Values estimated by a neural network for materials that may not exist (not calculations).

ML-r2SCAN shifted to the HSE06 gap gives orthorhombic Ca₂SnS₄ [Pbam, no. 55] a long-wavelength refractive index of 2.43.
ML-r2SCAN+U shifted to the HSE06 gap predicts that tetragonal Ra₂TaCrO₆ [I4/m, no. 87] has a long-wavelength refractive index of 2.14.
ML-r2SCAN shifted to the HSE06 gap gives monoclinic BaYBSe₄ [P2₁/m, no. 11] a long-wavelength refractive index of 2.52.
ML-r2SCAN+rVV10 shifted to the HSE06 gap predicts that rhombohedral Cs₂Na₃CuS₂ [R-3m, no. 166] has a long-wavelength refractive index of 2.02.
ML-r2SCAN shifted to the HSE06 gap gives tetragonal Ca₄P₂Te [I4/mmm, no. 139] a long-wavelength refractive index of 2.63.
ML-r2SCAN+U+rVV10 shifted to the HSE06 gap gives monoclinic MnH₂Br₂ [C2/m, no. 12] a long-wavelength refractive index of 1.80.
ML-r2SCAN shifted to the HSE06 gap gives trigonal AcMgReO₆ [P312, no. 149] a long-wavelength refractive index of 2.17.
ML-r2SCAN+rVV10 shifted to the HSE06 gap predicts that triclinic O₁₂H₁₀Br₂N₂Zn [P-1, no. 2] has a long-wavelength refractive index of 1.64.
ML-r2SCAN+rVV10 shifted to the HSE06 gap predicts that triclinic FeAg₂H₈C₁₂N₈ [P1, no. 1] has a long-wavelength refractive index of 1.82.
ML-r2SCAN+rVV10 shifted to the HSE06 gap gives KCsAgCl6 [C2] a long-wavelength refractive index of 1.96.
ML-r2SCAN+rVV10 shifted to the HSE06 gap predicts that rhombohedral NaGaAl₂Cl₈ [R-3, no. 148] has a long-wavelength refractive index of 1.72.
ML-r2SCAN shifted to the HSE06 gap gives monoclinic Cs₃NaCr₄O₁₄ [C2/c, no. 15] a long-wavelength refractive index of 1.87.
ML-r2SCAN shifted to the HSE06 gap predicts that orthorhombic Ca₄LaSbO₈ [Cmmm, no. 65] has a long-wavelength refractive index of 1.85.
ML-r2SCAN shifted to the HSE06 gap predicts that orthorhombic NaHfGaO₄ [Imma, no. 74] has a long-wavelength refractive index of 1.84.
ML-r2SCAN shifted to the HSE06 gap predicts that trigonal SrBiS₂At [P312, no. 149] has a long-wavelength refractive index of 2.69.
ML-r2SCAN shifted to the HSE06 gap gives LaNiIO6 [P-31c] a long-wavelength refractive index of 1.90.